ML estimates for known or invented materials (not calculations)

[ML-DFT (r2SCAN)] Nb3O24P6Sb (R3) (remark: without LO-TO splitting): maximum zone-center phonon frequency (no LO-TO splitting) = 1258 cm⁻¹
[ML-r²SCAN+rVV10] Sr6AuN2 (C2/m): formation energy from the elements = -0.57 eV per atom